Predictions of a model fitted to DFT for materials that may not exist.

We ran ML-HSE on Y3Sb2Ir4O15 in P21/c and found that its predicted E_g is 0.08 eV.
We ran ML-r²SCAN on Ni₃O₆Zn in P-1 and found that its modulus of rigidity is 66 GPa.
We ran ML-r²SCAN on Nb2V2C3 in R-3m and found that its bulk modulus B_0 is 250 GPa.
We ran ML-r2SCAN+rVV10 on amorphous Ba48La47Fe5 oxide (remark: a learned potential made the glass) and found that its ΔE_form is -3.22 eV/atom.